ScNbO4 [C2/c], (10-1) surface / ML-r2SCAN / estimated surface gap 3.95 eV
(210)-oriented IrSbS surface [P213, no. 198] / ML-r2SCAN+rVV10 / estimated surface gap 0.15 eV
(102)-oriented Na2RbPO4 surface [I-42m, no. 121] / ML-r2SCAN / estimated surface gap 3.98 eV
(20-1)-oriented Y4GeO4Se4 surface [C2/m, no. 12] / ML-r2SCAN / estimated surface gap 1.03 eV